Surrogate-model predictions for real and hypothetical materials (not calculations).

## monoclinic Nb2PtS7 (C2/m)
ML-r²SCAN+D4 results
formation energy: -0.84 eV atom⁻¹